Nb3Si (P42/n), (110) surface
functional: ML-r2SCAN+rVV10
work function: 3.75 eV